Surrogate-model predictions

HfZrO4 [Pc], Ca on Hf's site next to Ga on O's site, an ordered alloy by ML-predicted HSE -> binding energy of the complex for (Ca_Hf–Ga_O)^-4 from Ca_Hf^-2 + Ga_O^-2 (> 0 is attractive) -0.53 eV
cubic boron nitride, P_B-C_N complex by ML-predicted HSE -> binding energy of the complex for neutral pair from neutral constituents (> 0 is attractive) 4.91 eV
4H-silicon carbide, In_C-Ag_C complex by surrogate HSE -> binding energy of the complex for (Ag_C–In_C)^0 from Ag_C^0 + In_C^0 (> 0 is attractive) 1.43 eV
IGZO [P2/m, monoclinic], Lu_In-Fe_Ga complex, an ordered alloy by ML-estimated HSE -> binding energy of the complex for (Fe_Ga–Lu_In)^-1 from Fe_Ga^-1 + Lu_In^0 (> 0 is attractive) 0.07 eV
diamond cubic Si [Fd-3m], Pd on Si's site next to Pt on Si's site by estimated HSE -> binding energy of the complex for E_F at midgap (> 0 is attractive) 1.22 eV
wurtzite gallium nitride, Hf_Ga-Fe_Ga complex by ML-HSE -> binding energy of the complex for (Fe_Ga–Hf_Ga)^0 from Fe_Ga^-1 + Hf_Ga^+1 (> 0 is attractive) 0.7 eV
α-alumina, Be_i-C_Al complex by ML-estimated HSE -> binding energy of the complex for (C_Al–Be_i)^-2 from C_Al^-2 + Be_i^0 (> 0 is attractive) 4.83 eV
monoclinic hafnium oxide, Re_Hf-Be_Hf complex by ML-estimated HSE -> binding energy of the complex for E_F at the CBM (> 0 is attractive) -0.66 eV
cubic BAs [F-43m], Ga on As's site next to Zr on B's site by surrogate HSE -> binding energy of the complex for (Ga_As–Zr_B)^+1 from Ga_As^0 + Zr_B^+1 (> 0 is attractive) 0.55 eV